Machine-learning estimates for real and hypothetical materials (not calculations).

1. amorphous TaLaSiOx (Ta:La:Si = 54:26:20): ML-HSE06 (remark: a learned potential made the glass) predicted gap with tail states 5.00 eV